Surrogate-model predictions

When a complex of N replacing an O atom and a Re atom occupying a Hf site in monoclinic HfO2 [P21/c] is calculated with ML-predicted HSE06, the binding energy, neutral complex from neutral partners is 2.88 eV. We ran ML-HSE06 on Se at a P site beside C substituting for P in zinc-blende GaP and found that its binding energy (positive if they attract) (C_P(-1) + Se_P(+1) → C_P–Se_P(0)) is 0.39 eV. We ran surrogate HSE06 on Mo_int^+2 in SiC [P63mc] (4H) and found that its diffusion barrier is 3.19 eV. We ran estimated HSE06 on Fe on Al's site next to interstitial Co in sapphire (Al2O3) (remark: shallow levels aren't counted) and found that its transition level above valence band (+1/0) is 3.95 eV. When nickel migration by the vacancy mechanism in In2O3 [Ia-3] (bixbyite, on In's site, paired with a vacancy of In, charge -2) is calculated with ML-r2SCAN, the migration energy is 2.26 eV. We ran estimated HSE06 on the Cl_N substitutional defect adjacent to La on the Al sublattice in wurtzite AlN and found that its binding energy with the Fermi level at the valence band's top is -0.18 eV. When a complex of a K atom occupying a Be site and a missing Be atom in bromellite (BeO) is calculated with surrogate HSE06 (remark: shallow levels aren't counted), the location of ε(+1/0) above the valence band edge is 1.46 eV. When phosphorus in place of one zirconium atom beside phosphorus replacing a hafnium atom in HfZrO4 [Pc] (an ordered alloy) is calculated with estimated HSE06, the binding energy associated with P_Hf(-1) + P_Zr(+1) → P_Hf–P_Zr(0) is 1.23 eV. We ran estimated HSE06 on the Cd-on-Sr substitution immediately neighbouring a single Ga atom replacing Ti in tetragonal SrTiO3 [I4/mcm] and found that its binding energy (positive if they attract) (Cd_Sr(0) + Ga_Ti(-1) → Cd_Sr–Ga_Ti(-1)) is -0.03 eV. When interstitial Cr adjacent to N substituting for O in rutile GeO2 is calculated with estimated HSE06, the binding energy (positive if they attract) (Fermi level at mid-gap) is 1.48 eV. When a nearest-neighbor pair of substitutional titanium on the scandium sublattice and sulfur in place of one oxygen atom in cubic Sc2O3 is calculated with ML-estimated HSE06, the binding energy associated with S_O(0) + Ti_Sc(-1) → S_O–Ti_Sc(-1) is 0.67 eV. When a nearest-neighbor pair of a Na interstitial and B replacing a Ga atom in wurtzite GaN is calculated with ML-estimated HSE06, the binding energy of the pair in charge state +1 is 0.26 eV. When a complex of an In_Mo substitution and interstitial K in bulk 2H-MoS2 is calculated with ML-estimated HSE06, the binding energy (positive if they attract) (between neutral defects) is 1.95 eV. When a nearest-neighbor pair of a Zr_Hf substitution and B replacing a Si atom in hafnon (HfSiO4) is calculated with estimated HSE06, the binding energy (positive if they attract) (between neutral defects) is 0.12 eV. When the Ti_C-V_C complex in diamond is calculated with ML-HSE06, the binding energy for all-neutral constituents is 7.36 eV. When the Ti_Zr-Li_i pair in monoclinic ZrO2 is calculated with ML-predicted HSE06, the equilibrium binding energy at the host's own trapped hole's level is 0.22 eV. When substitutional Al on the Y site with W occupying one Y site as its nearest neighbour in cubic Y2O3 [Ia-3] is calculated with estimated HSE06, the fixed-charge binding energy for Al_Y(0) + W_Y(-1) → Al_Y–W_Y(-1) is 0.56 eV. We ran ML-estimated HSE06 on La on B's site next to interstitial Be in c-BN and found that its E_B (neutral) is 0.98 eV. We ran ML-predicted HSE06 on a nearest-neighbor pair of copper replacing a tin atom and an aluminum atom occupying a tin site in rutile SnO2 [P42/mnm] (remark: shallow levels aren't counted) and found that its position of the +1/0 level above the VBM is 0.34 eV. We ran ML-HSE06 on a V_Si vacancy beside an Al_Si substitution in α-quartz SiO2 and found that its pair binding energy (Al_Si(+1) + v_Si(0) → Al_Si–v_Si(+1)) is 2.44 eV. We ran ML-HSE06 on a complex of a fluorine interstitial and a Na_i interstitial in silicon and found that its binding energy (positive if they attract) (Fermi level at the conduction band's bottom) is 0.82 eV. When beryllium at a gallium site paired with calcium at a gallium site in In0.5Ga0.5As, with In and Ga in alternate (001) planes (the real alloy is mostly random) is calculated with ML-HSE06, the Fermi-level-dependent binding energy at mid-gap is -0.17 eV.